In place of calculations or measurements, all entries below give a machine-learned model's estimate of what the named method would yield. Some random noise has been added.

Estimated association energy for neutral pair from neutral constituents (positive if bound) for a Nb dopant on a Hf site neighboring a Mn dopant on a Hf site in HfO2 (#29) (ML-hybrid DFT (HSE06)): 4.72 eV.
Our ML-DFT (r2SCAN) estimate of the film-substrate work of separation (including relaxation, with the impurity remaining on the surface where it is more stable) for an interface holding O impurities at 3.6e14 cm⁻² between Li(110) and Nb-terminated NbB2(0001) (remark: not checked against measurements) is 2.1 J/m^2.
Within the ML-DFT (r2SCAN) approximation, the work of separation after relaxation for Nb(110)/Si-terminated La2SiO5(010) with Cl at 0.44 monolayer coverage between film and substrate (remark: not checked against measurements) takes the value 0.22 J/m^2.
The ML-DFT (r2SCAN) number for the relaxed work of separation (cost per unit area of detaching the film, with the impurity on the more favourable face) of Sn(100)/PdCoO2(01-12) with H at an areal density of 12.6 nm^-2 between film and substrate (remark: not checked against measurements) is 0.4 J/m^2.
With the ML-r2SCAN+rVV10 functional, the interfacial work of separation (both surfaces relaxed, impurity retained by the one that binds it more strongly) for an overlayer of Ru(0001) on corundum-structured In2O3(0001) with 0.77 ML of Mn at the buried interface (remark: this method failed a lab check: a work of adhesion's change between two substrates) works out to about 4.11 J/m^2.
For a system consisting of the indium–magnesium complex (In_Ge–Mg_Ge) in α-Ge, the ML-hybrid DFT (HSE06) association energy (positive means attraction) for neutral defects is 0.6 eV.
Result for Sb(0001) bonded to Sr-terminated SrMoO3(001) with a sheet density of 9.6e14 Mn atoms per cm² in between (remark: not checked against measurements), ML-DFT (r2SCAN) level, work of separation after relaxation: about 0.5 J/m^2.
In this work, the complex binding energy for neutral pair from neutral constituents (positive if bound) for a pair made of As on a lattice site and In on a lattice site (AsGe–InGe) in Ge at the ML-hybrid DFT (HSE06) level is 1.4 eV.
The interface segregation energy obtained with ML-DFT (r2SCAN) for ZrGa on Si(110) with Pt at an interstitial site at the interface (remark: an idealized interface) is -2.7 eV.
In the case of one Pd atom in an interstitial position where Sr5Ge3 meets Si(110) (remark: an idealized interface), the segregation energy (minimum dopant energy over interface sites minus its energy within the semiconductor) from ML-DFT (r2SCAN) is -1.91 eV.
For a Ca substitutional neighboring a Sr substitutional ($\mathrm{Ca_{Ge}}$–$\mathrm{Sr_{Ge}}$) in Ge, ML-hybrid DFT (HSE06) gives the E$_b$ for neutral pair from neutral constituents (energy cost of separating the pair) as about 2.6 eV.
For the Ga-on-Si substitution at the junction of Eu and SiGe(100) (remark: an idealized interface), we find the ML-DFT (r2SCAN) segregation energy (final minus initial energy as the dopant leaves the semiconductor interior for the best interface site) to be -1.50 eV.
With ML-DFT (r2SCAN), the dopant segregation energy (best interface site relative to the semiconductor interior, negative if the interface is preferred) for an interstitial S atom at the Si3Ge(001) face beneath a layer of Al2O3 (remark: an idealized interface; a learned potential made the glass) is -0.6 eV.
